To the reader: each result here is what a machine-learned model estimates the named functional would give, not a calculation or measurement. Some random noise has been added.

What does ML-estimated HSE give for the E_bind (neutral pair from neutral constituents, positive means attraction) of Ga on Al's site next to interstitial Ag in theta-Al2O3 (C2/m)? about 1.3 eV.
Within ML-estimated HSE, the Eb (neutral pair from neutral constituents, > 0 is attractive) for interstitial Mo next to interstitial Ti in BN (F-43m) comes to 4.45 eV.
ML-estimated HSE | C on Ti's site next to interstitial Ru in tetragonal SrTiO3 (I4/mcm) | binding energy (positive means attraction) for neutral pair from neutral constituents | about 2.2 eV
The predicted binding energy (positive if they attract) (between neutral defects) for the silver–cobalt complex (Ag_i–Co_Ti) in anatase titania (I41/amd, No. 141), using ML-estimated HSE, is about 3.39 eV.
Modelling the Ag_Sn-O_i complex in α-stannous oxide (P4/nmm) with ML-estimated HSE, one finds that the binding energy (positive if they attract) (between neutral defects) is about 0.2 eV.
The ML-estimated HSE value of the E_bind (neutral pair from neutral constituents, energy released on pairing) for a fluorine interstitial defect adjacent to a native oxygen interstitial in bixbyite In2O3 is about 0.6 eV.
If you need the pairing energy (isolated defects minus complex) for neutral pair from neutral constituents for the Au-vacancy pair (AuSi–VO) in tetragonal O₄SiZr (#141), ML-estimated HSE gives 6.05 eV.
